Surrogate-model predictions

ML-estimated hybrid DFT (HSE06) predicts that N on O's site next to N on O's site in monoclinic HfO2 [P21/c] (remark: shallow levels aren't counted) has an ε(+/2-) − Ev of 2.59 eV. estimated hybrid DFT (HSE06) gives P on Al's site next to interstitial N in wurtzite AlN [P63mc] (remark: shallow levels aren't counted) an ε(2+/+) − Ev of 0.88 eV. ML-estimated hybrid DFT (HSE06) gives a C atom occupying a Te lattice site adjacent to a Fe atom occupying a Cd lattice site in CdTe (cadmium(II) telluride) (remark: shallow levels aren't counted) an acceptor ionization energy (0/-) of 0.45 eV. estimated hybrid DFT (HSE06) gives a C atom occupying an O lattice site adjacent to a vacant Al site in theta-aluminum(III) oxide (remark: shallow levels aren't counted) an ε(2-/3-) − Ev of 4.51 eV. ML-hybrid DFT (HSE06) predicts that the Cr interstitial adjacent to the H interstitial in MgO (magnesium monoxide) (remark: shallow levels aren't counted) has an ε(3+/2+) − Ev of 2.63 eV. surrogate hybrid DFT (HSE06) gives Be on W's site next to Be on W's site in 2H-WSe2 [P63/mmc] (remark: shallow levels aren't counted) an ε(-/2-) − Ev of 0.72 eV. estimated hybrid DFT (HSE06) gives an As atom occupying a Zn lattice site adjacent to a Mg atom occupying a Zn lattice site in ZnO (zinc monoxide) (remark: shallow levels aren't counted) an ε(2+/+) − Ev of 1.41 eV. ML-predicted hybrid DFT (HSE06) gives a N atom occupying an O lattice site adjacent to an O-on-Hf antisite defect in HfZrO₄ (hafnium zirconate) [Pc] (modeled as an ordered alloy) (remark: shallow levels aren't counted) an ε(2+/+) − Ev of 2.11 eV. surrogate hybrid DFT (HSE06) gives Al on Mo's site next to interstitial O in 2H-MoS2 [P63/mmc] (remark: shallow levels aren't counted) an ε(-/2-) − Ev of 0.71 eV. ML-hybrid DFT (HSE06) gives a Se atom occupying a S lattice site adjacent to the Co interstitial in sphalerite (zinc monosulfide) (remark: shallow levels aren't counted) an ε(2+/+) − Ev of 0.61 eV. ML-estimated hybrid DFT (HSE06) gives a Sc atom occupying a Ce lattice site adjacent to a Ti atom occupying a Ce lattice site in ceria (ceric oxide) (remark: shallow levels aren't counted) an ε(2+/+) − Ev of 0.65 eV. ML-predicted hybrid DFT (HSE06) gives an Y atom occupying a Zr lattice site adjacent to the N interstitial in m-zirconium(IV) oxide (remark: shallow levels aren't counted) an ε(3+/2+) − Ev of 0.25 eV. ML-predicted hybrid DFT (HSE06) predicts that interstitial Cl next to interstitial O in hexagonal La2O3 [P-3m1] (remark: shallow levels aren't counted) has an ε(-/3-) − Ev of 2.91 eV. ML-estimated hybrid DFT (HSE06) gives a gallium divacancy in beta-gallium sesquioxide (remark: shallow levels aren't counted) an ε(5-/6-) − Ev of 2.97 eV. ML-predicted hybrid DFT (HSE06) gives a Mg atom occupying a Si lattice site adjacent to the Cu interstitial in Si₂N₂O (disilicon dinitride oxide) [Cmc2₁] (remark: shallow levels aren't counted) an acceptor ionization energy (0/-) of 1.95 eV. ML-estimated hybrid DFT (HSE06) gives a C atom occupying a P lattice site adjacent to the Cl interstitial in GaP (gallium monophosphide) (remark: shallow levels aren't counted) an ε(-/2-) − Ev of 1.74 eV. ML-predicted hybrid DFT (HSE06) gives a vacant N site adjacent to the Cu interstitial in GaN (gallium mononitride) (remark: shallow levels aren't counted) an ε(+/0) − Ev of 2.36 eV. ML-predicted hybrid DFT (HSE06) predicts that a Ga atom occupying an Y lattice site adjacent to a P atom occupying an O lattice site in bixbyite yttrium sesquioxide (remark: shallow levels aren't counted) has an acceptor ionization energy (0/-) of 2.83 eV. ML-hybrid DFT (HSE06) gives a Si atom occupying a Ge lattice site adjacent to an Y atom occupying a Ge lattice site in rutile germanium(IV) oxide (remark: shallow levels aren't counted) an acceptor ionization energy (0/-) of 0.79 eV. ML-predicted hybrid DFT (HSE06) gives a Na atom occupying a Ga lattice site adjacent to a Ti atom occupying a Ga lattice site in GaAs (gallium monoarsenide) (remark: shallow levels aren't counted) an acceptor ionization energy (0/-) of 0.04 eV. ML-hybrid DFT (HSE06) gives a substitutional Au dopant adjacent to a substitutional Y dopant in Si (elemental silicon) (remark: shallow levels aren't counted) an acceptor ionization energy (0/-) of 0.85 eV. ML-estimated hybrid DFT (HSE06) predicts that a Mo atom occupying a W lattice site adjacent to a Na atom occupying a W lattice site in tungstenite (tungsten(IV) sulfide) [P6₃/mmc] (remark: shallow levels aren't counted) has an ε(2-/3-) − Ev of 1.04 eV. estimated hybrid DFT (HSE06) gives the Fe interstitial adjacent to the H interstitial in 3C-carborundum (remark: shallow levels aren't counted) an ε(2+/+) − Ev of 0.96 eV. ML-hybrid DFT (HSE06) gives an As atom occupying an O lattice site adjacent to a Mg atom occupying a Ti lattice site in rutile (titanium(IV) oxide) (remark: shallow levels aren't counted) an ε(2-/3-) − Ev of 2.16 eV.